A fitted model's guesses.

When trigonal Hf4Fe3CoSi7 (No. 149) is calculated with ML-r²SCAN, the largest phonon DOS gap is 23 cm^-1.